Output of a DFT surrogate for materials that may not exist (not first-principles results)

1. Sr0.5Ca0.5Zr0.75Hf0.25O3/SrTi0.75Ge0.25O3 on Ba0.5Sr0.5TiO3(001): an ML model of a dielectric-dependent hybrid + SOC (remark: this method failed a lab check) conduction-band edge of the second layer above that of the first layer -1.8 eV
2. KNbO3/SrSnxTi1−xO3 (x = 0.25) heterojunction on KTa0.5Nb0.5O3(001): an ML model of a dielectric-dependent hybrid + SOC (remark: this method failed a lab check) conduction-band edge of the second layer above that of the first layer 0.8 eV
3. KTa0.5Nb0.5O3/SrZrO3 on SrZr0.25Hf0.75O3(001): an ML model of a dielectric-dependent hybrid + SOC (remark: this method failed a lab check) conduction-band edge of the second layer above that of the first layer 2.2 eV
4. PbTiO3/KxNa1−xNbO3 (x = 0.5) heterojunction on GdScO3(001): an ML model of a dielectric-dependent hybrid + SOC (remark: this method failed a lab check) conduction-band edge of the second layer above that of the first layer -0.4 eV
5. AgNbO3/KTaO3 on GdScO3(001): an ML model of a dielectric-dependent hybrid + SOC (remark: this method failed a lab check) conduction-band edge of the second layer above that of the first layer 0.6 eV
6. Ca0.5Pb0.5Zr0.75Hf0.25O3/NaTaxNb1−xO3 (x = 0.75) heterojunction on SrTiO3(001): an ML model of a dielectric-dependent hybrid + SOC (remark: this method failed a lab check) conduction-band edge of the second layer above that of the first layer -1.6 eV
7. LaYO3/SrZrO3 heterojunction on SrZr0.75Sn0.25O3(001): an ML model of a dielectric-dependent hybrid + SOC (remark: this method failed a lab check) conduction-band edge of the second layer above that of the first layer -1.5 eV
8. KxAg1−xTaO3 (x = 0.5)/BaSnO3 heterojunction on BaHf0.25Sn0.75O3(001): an ML model of a dielectric-dependent hybrid + SOC (remark: this method failed a lab check) conduction-band edge of the second layer above that of the first layer -0.9 eV
9. SrxPb1−xTiO3 (x = 0.5)/LaAlxLu1−xO3 (x = 0.5) heterojunction on KTaO3(001): an ML model of a dielectric-dependent hybrid + SOC (remark: this method failed a lab check) conduction-band edge of the second layer above that of the first layer 3.2 eV
10. β-Al1.25In0.25Ga0.5O3/β-(AlxGa1−x)2O3 (x = 0.375) heterojunction on β-Ga2O3(010): an ML model of a dielectric-dependent hybrid + SOC (remark: this method failed a lab check) conduction-band edge of the second layer above that of the first layer 0.0 eV
11. LaInO3/Ba0.5Pb0.5Hf0.25Ti0.75O3 heterojunction on LSAT(001): an ML model of a dielectric-dependent hybrid + SOC (remark: this method failed a lab check) conduction-band edge of the second layer above that of the first layer -1.9 eV
12. PbSnO3/BaHfxTi1−xO3 (x = 0.25) heterojunction on BiScTe3(001): an ML model of a dielectric-dependent hybrid + SOC (remark: this method failed a lab check) conduction-band edge of the second layer above that of the first layer -0.2 eV
13. SrHfxGe1−xO3 (x = 0.25)/NaTaO3 heterojunction on Ba0.5Ca0.5HfO3(001): an ML model of a dielectric-dependent hybrid + SOC (remark: this method failed a lab check) conduction-band edge of the second layer above that of the first layer -0.2 eV
14. SrZrxSn1−xO3 (x = 0.75)/KNbO3 heterojunction on BaZrO3(001): an ML model of a dielectric-dependent hybrid + SOC (remark: this method failed a lab check) conduction-band edge of the second layer above that of the first layer -2.7 eV
15. KTaO3/Ba0.5Pb0.5Hf0.25Ti0.75O3 heterojunction on BaSn0.5Ge0.5O3(001): an ML model of a dielectric-dependent hybrid + SOC (remark: this method failed a lab check) conduction-band edge of the second layer above that of the first layer -0.2 eV
16. Na0.5Ag0.5TaO3/KTaO3 on NaTaO3(001): an ML model of a dielectric-dependent hybrid + SOC (remark: this method failed a lab check) conduction-band edge of the second layer above that of the first layer -0.4 eV